{"formula": "TlAlO₂", "sg": "No. 155", "xc": "ML-HSE06 hybrid DFT", "predicted band gap [eV]": 3.40}
{"formula": "ScAsSe3", "sg": "Pnma", "case": "(102) surface, from the bulk band edges", "xc": "ML-HSE06 hybrid DFT", "ionization potential [eV]": 5.60}